Estimates, from a fitted model

At ambient conditions the ML-estimated elastic constant C11 of ZnFe₅As₃O₁₆ is 192 GPa.

At ambient conditions the ML-estimated elastic constant C11 of Rb₂AgBiBr₆ is 36.2 GPa.